Surrogate-model predictions

Compound	Method	Remark	Ideal work of separation [J m-2]
film of ZrRu(110) on HfC(100)	ML-estimated r2SCAN+rVV10	-	2.96
film of NbIr3(111) on ZnPtF6(01-12)	ML-estimated r2SCAN+rVV10	this method failed a lab check: work of separation	1.39